Formula; Symmetry; Method; Elastic constant C12 [GPa]
AuMgLaCa; F-43m, #216; ML-DFT-r2SCAN; 36
La5AgPo8; Pnma, #62; ML-r²SCAN+rVV10; 30
MoPd2Ni3; Cmmm; ML-DFT-r2SCAN; 188
Bi2In3; Fdd2, #43; ML-r²SCAN+rVV10; 34
C12H10VN2O8; P2/c, #13; ML-r²SCAN+rVV10; 16
BiMg4; I4/m, #87; ML-DFT-r2SCAN; 30
Au2O6W; Pc, #7; ML-DFT-r2SCAN; 45
Co3CrTa6Ge5; Pm-3, #200; ML-DFT-r2SCAN; 121
AuY3La2Ge4; P-4m2, #115; ML-DFT-r2SCAN; 52
ZnNiLa4; F-43m, #216; ML-DFT-r2SCAN; 34
Bi2BaB4O10; P2_1/c, #14; ML-DFT-r2SCAN; 45
BaZnSn3; I4mm; ML-DFT-r2SCAN; 47
Ag2PdNi; P4/mmm, #123; ML-DFT-r2SCAN; 100
Hf4InC2S; I23; ML-DFT-r2SCAN; 71
U2Ge3Si3; Pmmm, #47; ML-DFT-r2SCAN; 58
Sc2W3Si4; Cmce; ML-DFT-r2SCAN; 126
La4Rb2Te4O11; C2, #5; ML-DFT-r2SCAN; 30
N2H7Zn4As3O12; P-1, #2; ML-DFT-r2SCAN; 33
Th4NiW; P-6m2, #187; ML-DFT-r2SCAN; 69
Al4NiTi2Ge2; I4/mmm, #139; ML-DFT-r2SCAN; 79
Bi5Ti3Zr8O15; C2/m, #12; ML-DFT-r2SCAN; 70
ZnCuYP2; P3m1, #156; ML-r²SCAN+rVV10 and r²SCAN; 53
BiYS3; P2_1/m, #11; ML-r²SCAN+rVV10; 28
Lu2SrNa7B15O30; R32, #155; ML-DFT-r2SCAN; 41